Estimates, from a fitted model

compound | ML-estimated fundamental gap [eV]
CaGa2GeSe6 | 2.34
Cr4WS8 | 0.95
Tm6Cd5S14 | 2.67
Ba2PbO3.9S0.1 | 1.49
CsGd2AgHgS5 | 2.16
Lu0.41Ho0.59VO4 [I41/amd, No. 141] | 3.67
Sc0.51In0.49N | 2.27
NaYTe2 | 2.29
ZnS0.2Te0.8 | 2.22
La4Sn3Te6O6 [R-3] | 0.98
Ag6AsO5Br | 1.71
In0.98Al0.02P [F-43m, No. 216] | 1.43
Ba0.01Sr0.99Al4O7 | 6.22
Ge0.9Sn0.1O2 [P42/mnm, No. 136] | 4.48
Ga1.7Cu0.28S2.72 | 2.57
dithallium triselenide (Tl2Se3) | 1.08